According to ML-r²SCAN with HSE06's shift, glassy Nb0.5Si0.42B0.08O0.93N0.86 (remark: a learned potential made the glass; this method failed a lab check) has an estimated optical gap E_opt from Tauc extrapolation of 3.15 eV.